Surrogate-model predictions

Calculations on Ca₄As₂O(101) with an YZn(111) overlayer with estimated r²SCAN+rVV10 (remark: this method failed a lab check: work of separation) yield a W_sep of 1.43 J/m2.

Calculations on P63/mmc Sr(10-10) on Fddd TiSi2(010) with estimated r²SCAN+rVV10 yield a W_sep of 1.87 J/m2.

Calculations on In(110) with a VN(100) overlayer with estimated r²SCAN+rVV10 yield a W_sep of 0.88 J/m2.

Calculations on Mg₃NF₃(100) with a RhTe(101̄0) overlayer with estimated r²SCAN+rVV10 (remark: this method failed a lab check: work of separation) yield a W_sep of 0.33 J/m2.

With estimated r²SCAN+rVV10, we obtain for a film of Fe(110) on Mg-terminated MgB₂(0001) (aluminium diboride structure) (remark: this method has passed no lab check, and failed one on pairs that react) a W_sep of 3.11 J/m2.

Calculations on Pmn21 WTe2(001) on Pa-3 PtAs2(110) with estimated r²SCAN+rVV10 (remark: this method failed a lab check: work of separation) yield a W_sep of 0.49 J/m2.

Calculations on tetragonal HfO₂(001) with a TmAu(111) overlayer with estimated r²SCAN+rVV10 (remark: this method failed a lab check: work of separation) yield a W_sep of 1.77 J/m2.

With estimated r²SCAN+rVV10, we obtain for AuI(001) with a CaCl₂(110) overlayer a W_sep of 0.19 J/m2.

Calculations on P63/mmc Mo2GaC(0001) on Pnma MoGe2(001) with estimated r²SCAN+rVV10 yield a W_sep of 4.28 J/m2.

With estimated r²SCAN+rVV10, we obtain for I4/mmm ZrH2(112) on P-3m1 Co2AlSi2(0001) a W_sep of 2.66 J/m2.

Calculations on cubic ZnS(110) with a LaRh₂(110) overlayer with estimated r²SCAN+rVV10 (remark: this method failed a lab check: work of separation) yield a W_sep of 1.75 J/m2.

Calculations on CuBSe₂(101) with a LuMg(100) overlayer with estimated r²SCAN+rVV10 (remark: this method failed a lab check: work of separation) yield a W_sep of 2.69 J/m2.

With estimated r²SCAN+rVV10, we obtain for MoP₂(010) with a VN(100) overlayer a W_sep of 1.27 J/m2.

Calculations on HoTl(111) with a Mo(111) overlayer with estimated r²SCAN+rVV10 yield a W_sep of 3.22 J/m2.

Calculations on Fm-3m LaSb(100) on R-3m PtTe(0001) with estimated r²SCAN+rVV10 yield a W_sep of 0.78 J/m2.

Calculations on TaRuSb(110) with a PdCu₃(110) overlayer with estimated r²SCAN+rVV10 (remark: this method failed a lab check: work of separation) yield a W_sep of 3.28 J/m2.